Predictions of a model fitted to DFT for possibly hypothetical materials.

Within ML-r2SCAN meta-GGA, Au₅In (space group R32) is found to have an enthalpy of formation of -0.1 eV per atom.
Within ML-r2SCAN+rVV10, Ba2ZnSnSe5 (space group Cmc21) is found to have an enthalpy of formation of -1.4 eV per atom.
SrHgMnS₃ (space group Cmcm) was studied in ML-r2SCAN meta-GGA, where its enthalpy of formation equals -1.2 eV per atom.
Within ML-r2SCAN+rVV10, LaY2CoH12O12 (space group R-3) is found to have an enthalpy of formation of -1.8 eV per atom.
Rb₃SnMn₂F₉ (space group P3̄m1) was studied in ML-r2SCAN meta-GGA, where its enthalpy of formation equals -2.8 eV per atom.
Within ML-r2SCAN+rVV10, Cs₃NbS₄ (space group C2/m) is found to have an enthalpy of formation of -1.5 eV per atom.
Ag₅Pb₂O₆ (space group P3̄1m) was studied in ML-r2SCAN meta-GGA, where its enthalpy of formation equals -0.5 eV per atom.
ScGa₂In₅ (space group Immm) was studied in ML-r2SCAN meta-GGA, where its enthalpy of formation equals -0.1 eV per atom.
Within ML-r2SCAN+rVV10, Ca6Y2Ge2Sb2Se9 (space group P-1) is found to have an enthalpy of formation of -1.8 eV per atom.
SrLa₁₁ (space group P4/mmm) was studied in ML-r2SCAN meta-GGA, where its enthalpy of formation equals 0.0 eV per atom.
Within ML-r2SCAN+rVV10, TlSnCdCl₅ (space group C2/c) is found to have an enthalpy of formation of -1.2 eV per atom.
Within ML-r2SCAN meta-GGA, Ba₄Ra₄In₃ (space group P3₁12) is found to have an enthalpy of formation of -0.3 eV per atom.